Properties predicted by machine learning:

We ran ML-r²SCAN+rVV10 with HSE06 band edges on a chromium-for-tin substitution in monoclinic SnGeSe$_{3}$ in No. 14 (under the most favorable growth conditions for the defect) (remark: further charges may be stable) and found that its energy of defect formation with the Fermi level at the gap centre is 0.97 eV.